Calculated results with some random noise added

polar orthorhombic HfO2, N replacing an O atom beside Mg in place of one Hf atom by approximate HSE06 (remark: the host may rearrange around Mg_Hf–N_O(+5); Mg_Hf–N_O(+5) may not be converged) -> thermodynamic +5/+3 level above the valence band 0.43 eV
α-Al2O3, Ca on Al's site next to Hf on Al's site by approximate HSE06 -> transition level above valence band (+1/0) 0.97 eV
HfZrO4 [Pc], Si-on-Hf substitution immediately neighbouring a single Al atom replacing Zr, an ordered alloy by approximate HSE06 (remark: the host may rearrange around Al_Zr–Si_Hf(+1)) -> transition level below conduction band (+1/0) 4.82 eV
4H-SiC [P63mc], vanadium (V, which isn't a vacancy) on Si's site next to a vacancy of C by approximate HSE -> complex binding energy for (vanadium_Si-V_C)[−2] formed from vanadium_Si[−1] + V_C[−1] (positive if bound) 2.68 eV
zircon-type HfSiO4, nitrogen at an oxygen site paired with a P_Si substitution by approximate HSE06 -> transition level above valence band (0/-2) 5.92 eV
rutile GeO2 [P42/mnm], H interstitial in the first coordination shell of a vacancy on the Ge sublattice by approximate HSE06 (remark: v_Ge–H_i can rearrange into a lower defect) -> energy of the -2/-3 transition above the valence band top 1.63 eV
bixbyite In2O3, 1NN complex of Mg on the In sublattice with the N_O substitutional defect by approximate HSE06 (remark: at or just beyond a band edge in HSE06) -> ε(-1/-2) − E_V 2.71 eV
alpha-CaF2, nearest-neighbour configuration of Y substituting for Ca and one Y atom in place of a host Ca atom by approximate HSE06 (remark: the host may rearrange around Y_Ca–Y_Ca(0); the host may rearrange around Y_Ca(-1)) -> binding energy for Y_Ca(-1) + Y_Ca(+1) → Y_Ca–Y_Ca(0) 1.08 eV
cubic Y2O3 [Ia-3], Al atom occupying an Y site paired with a H atom at an interstitial site by approximate HSE06 -> fixed-charge binding energy (q = +1) 0.44 eV
monoclinic ZrO2, O_i-O_i complex by approximate HSE06 -> equilibrium binding energy at the host's own trapped hole's level -1.27 eV
Si2N2O [Cmc21], C_N-N_O complex by approximate HSE06 -> binding energy (positive if they attract) (C_N(0) + N_O(0) → C_N–N_O(0)) 0.14 eV
quartz (SiO2) [P3221], single Sn atom replacing Si directly beside C occupying one Si site by approximate HSE06 (remark: the host may rearrange around C_Si–Sn_Si(-1); the host may rearrange around C_Si–Sn_Si(-2)) -> -1/-2 level below the conduction band minimum 2.27 eV
silicon, Ge substituting for Si next to a C atom at an interstitial site by approximate HSE06 -> association energy for Ge_Si(0) + C_i(+1) → Ge_Si–C_i(+1) 0.09 eV
wurtzite AlN, 0 state of diffusing Cr interstitials by approximate r2SCAN (remark: At the highest saddle the closed shell isn't the lowest electronic state; If the spin changes on the way, to 4 unpaired electrons, the barrier in r2SCAN could be as low as 1.31 eV; If the spin changes on the way, to 4 unpaired electrons, the barrier in HSE06 could be as low as 1.23 eV; If the spin changes on the way, to 2 unpaired electrons, the barrier in r2SCAN in the smaller cell could be as low as 1.58 eV) -> migration barrier (within the (0 0 1) plane) 2.46 eV